# Approximate values from a learned model for possibly hypothetical materials (not calculations)

Q: What does ML-r2SCAN+rVV10 with HSE06 band edges give for Cr(110) on TiO2-ended BaTiO3(001) (cubic perovskite structure)?
A: The n-type Schottky barrier height is -0.16 eV.

Q: What does ML-r2SCAN meta-GGA give for Ga₂Zn₉Y₃ (space group Immm, no. 71)?
A: The ΔEf is -0.41 eV/atom.

Task: estimate the ML-r2SCAN meta-GGA result for dilute-limit Cu incorporation in iridium (space group Fm-3m, no. 225).
Answer: enthalpy of solution from the pure element 0.48 eV

Q: What does ML-HSE06 hybrid DFT give for As₂Se₂O (space group P2₁/c, no. 14)?
A: The predicted E_gap is 1.97 eV.

Task: estimate the ML-r2SCAN+rVV10 result for Fe₁₅Cr₂Tb₂ (space group R-3m, no. 166).
Answer: shear modulus 70 GPa

Task: estimate the ML-r2SCAN+U result for Mo₂CeSr₃O₉ (space group C2, no. 5).
Answer: hole effective mass 4.9 m_e

Q: What does ML-r2SCAN meta-GGA give for Bi₂NdS₄I (space group P4/mmm, no. 123) (remark: without LO-TO splitting)?
A: The highest phonon wavenumber at q = 0 (without LO–TO splitting) is 297 cm⁻¹.

Task: estimate the ML-RPBE result for the (0001) surface of Cs2HfF6 (space group P-3m1).
Answer: adsorption energy of atomic nitrogen at the GGA-RPBE level 3.34 eV